Machine-learning estimates, not calculations

Within surrogate HSE06, the Be interstitial paired with As substituting for N at nearest-neighbour distance in 2H-AlN (remark: shallow levels aren't counted) is found to have a +4/+2 transition level relative to the CBM (downward) of 5.49 eV.

Within ML-HSE06, Cl on the C sublattice adjacent to W at a site normally held by C in 4H-SiC (P63mc) is found to have an association energy for Cl_C(+1) + W_C(+1) → Cl_C–W_C(+2) of 0.42 eV.

Within ML-HSE06, Cu on Hf's site next to Na on Hf's site in polar orthorhombic HfO2 (remark: shallow levels aren't counted) is found to have a ε(0/-1) − E_V of 0.98 eV.

Nb_int in charge state +5 in ZrO2 (P42/nmc) (tetragonal) was studied in ML-estimated HSE06, where its energy barrier for diffusion (excluding formation) equals 2.99 eV.